ML-HSE06 gives a selenium interstitial (Seᵢ) in Ni₃As₂Se₈ (P3̄m1, #164) (remark: further charges may be stable) a trap level E_t − E_v (0/−) of 1.08 eV.
ML-HSE06 predicts that Zr on Y's site in YSc3O6 (Ia-3) (remark: further charges may be stable) has a trap level E_t − E_v (0/−) of 5.17 eV.
ML-r2SCAN with HSE06 band edges gives N on O's site in Ba(ClO3)2·H2O (C2/c) (remark: further charges may be stable) a trap level E_t − E_v (0/−) of 2.98 eV.
ML-r2SCAN with HSE06 band edges predicts that O vacancy in Ba8H2As4O (I4/mmm) (remark: further charges may be stable) has a trap level E_t − E_v (0/−) of 1.65 eV.
ML-HSE06 predicts that an aluminum interstitial (Alᵢ) in AlP₃N₆ (Ia3̄, #206) (remark: further charges may be stable) has a trap level E_t − E_v (0/−) of 3.84 eV.
ML-r2SCAN+rVV10 with HSE06 band edges gives K on Ba's site in BaGeSiS4 (P21/m) (remark: further charges may be stable) a trap level E_t − E_v (0/−) of 0.77 eV.
ML-HSE06 gives N on Al's site in AcAl7N8 (Cmmm) (remark: further charges may be stable) a trap level E_t − E_v (0/−) of 2.06 eV.
ML-r2SCAN+rVV10 with HSE06 band edges predicts that Fe on Au's site in Au2O(SeO3)2 (Pba2) (remark: further charges may be stable) has a trap level E_t − E_v (0/−) of 2.41 eV.
ML-r2SCAN+rVV10 with HSE06 band edges predicts that a potassium atom occupying a barium lattice site (KBa) in BaMg₂As₂ (P3̄m1, #164) (remark: further charges may be stable) has a trap level E_t − E_v (0/−) of 0.03 eV.
ML-r2SCAN with HSE06 band edges predicts that an aluminum atom occupying a germanium lattice site (AlGe) in GeO₂ (P4₂/mnm, #136) (remark: further charges may be stable) has a trap level E_t − E_v (0/−) of 0.66 eV.
ML-r2SCAN with HSE06 band edges gives Nb on Zr's site in Sr7Zr(BO3)6 (R-3) (remark: further charges may be stable) a trap level E_t − E_v (0/−) of 4.26 eV.
ML-HSE06 gives an oxygen atom occupying a fluorine lattice site (OF) in scheelite-type SrZnF₄ (remark: further charges may be stable) a trap level E_t − E_v (0/−) of 3.60 eV.
ML-r2SCAN+rVV10 with HSE06 band edges predicts that a nitrogen atom occupying a tellurium lattice site (NTe) in Nb₂SiTe₄ (P2₁/c, #14) (remark: further charges may be stable) has a trap level E_t − E_v (0/−) of 0.14 eV.
ML-r2SCAN+rVV10 with HSE06 band edges predicts that a lithium atom occupying a magnesium lattice site (LiMg) in Mg₂HgSe₃ (Cc, #9) (remark: further charges may be stable) has a trap level E_t − E_v (0/−) of 0.49 eV.
ML-HSE06 gives Mg on Al's site in AlN (F-43m) (remark: further charges may be stable) a trap level E_t − E_v (0/−) of 0.84 eV.
ML-r2SCAN with HSE06 band edges gives a nitrogen antisite on the gallium site (NGa) in KYGa₇N₁₁ (R3c, #161) (remark: further charges may be stable) a trap level E_t − E_v (0/−) of 2.05 eV.